Surrogate-model predictions for possibly hypothetical materials (not calculations):

compound  space group  theory  ρ(300 K) [μΩ-cm]
MoRh₃  Pm3̄m, No. 221  ML-PBEsol + spin-orbit coupling  12
ThMg6Zr5SnPt8  P2  ML-PBEsol + spin-orbit coupling  75
LiNiH₃  Pm3̄m, No. 221  ML-r²SCAN  3.2
CaIrGa₃  I4mm, No. 107  ML-r²SCAN  25